a-Si17.2Ca10.7B9.4Y5.6O36N21.1
functional: ML-r2SCAN
remark: a learned potential made the glass
static relative permittivity εr: 10.0

a-B-Ga-Zn-O (cation ratio B:Ga:Zn = 38:35:27)
functional: ML-r2SCAN
remark: a learned potential made the glass
static relative permittivity εr: 8.7

amorphous Si35In34Sn31 oxide
functional: ML-r2SCAN
remark: a learned potential made the glass
static relative permittivity εr: 10.8

a-Al25.5Si13.6Na3.4O37.9N19.5
functional: ML-r2SCAN
remark: a learned potential made the glass
static relative permittivity εr: 8.2

amorphous Sb62Ga8Se30
functional: ML-r2SCAN
remark: a learned potential made the glass
static relative permittivity εr: 36.8

amorphous In58Mo42 oxide
functional: ML-r2SCAN
remark: a learned potential made the glass
static relative permittivity εr: 15.1

amorphous Al/Sc-doped ZrO2 (10 cation % Al and 6 cation % Sc)
functional: ML-r2SCAN
remark: a learned potential made the glass
static relative permittivity εr: 22.4

a-Ta-Zr-Hf-Y-O (cation ratio Ta:Zr:Hf:Y = 28:27:26:19)
functional: ML-r2SCAN
remark: a learned potential made the glass
static relative permittivity εr: 20.5

amorphous Hf48Al40Ti12 oxide
functional: ML-r2SCAN
remark: a learned potential made the glass
static relative permittivity εr: 15.8

a-Hf-La-Al-O (cation ratio Hf:La:Al = 68:21:11)
functional: ML-r2SCAN
remark: a learned potential made the glass
static relative permittivity εr: 19.4

amorphous Se26Sb21Te53
functional: ML-r2SCAN
remark: a learned potential made the glass
static relative permittivity εr: 36.9

a-Al-Hf-Ti-O (cation ratio Al:Hf:Ti = 44:37:19)
functional: ML-r2SCAN
remark: a learned potential made the glass
static relative permittivity εr: 15.7

a-Si-Al-B-O (cation ratio Si:Al:B = 54:36:10)
functional: ML-r2SCAN
remark: a learned potential made the glass
static relative permittivity εr: 4.84

amorphous Fe61Sn39 oxynitride with 21% N
functional: ML-r2SCAN
remark: a learned potential made the glass
static relative permittivity εr: 17.3

a-Hf-Nb-Al-O (cation ratio Hf:Nb:Al = 53:30:17)
functional: ML-r2SCAN
remark: a learned potential made the glass
static relative permittivity εr: 18.3

a-Si-B-Li-O (cation ratio Si:B:Li = 68:18:14)
functional: ML-r2SCAN
remark: a learned potential made the glass
static relative permittivity εr: 4.36

amorphous Si72C16Ca7N5 oxynitride with 28% N
functional: ML-r2SCAN
remark: a learned potential made the glass
static relative permittivity εr: 5.88

amorphous antimony-selenium-sulfur (40 at.% Sb, 37 at.% Se and 23 at.% S)
functional: ML-r2SCAN
remark: a learned potential made the glass
static relative permittivity εr: 26.4

a-ITZO (In:Sn:Zn = 48:43:9)
functional: ML-r2SCAN
remark: a learned potential made the glass
static relative permittivity εr: 15.5

a-Si-Ga-B-La-O (cation ratio Si:Ga:B:La = 58:23:16:3)
functional: ML-r2SCAN
remark: a learned potential made the glass
static relative permittivity εr: 5.29

amorphous Fe65Bi28Zr7 oxide
functional: ML-r2SCAN
remark: a learned potential made the glass
static relative permittivity εr: 20.2

a-Si-Sr-Ti-Pb-O (cation ratio Si:Sr:Ti:Pb = 45:26:19:10)
functional: ML-r2SCAN
remark: a learned potential made the glass
static relative permittivity εr: 10.8

amorphous Fe84P16 oxide
functional: ML-r2SCAN
remark: a learned potential made the glass
static relative permittivity εr: 12.2

a-Si21.3Ge7.7Ta4.3O62.7N4
functional: ML-r2SCAN
remark: a learned potential made the glass
static relative permittivity εr: 5.51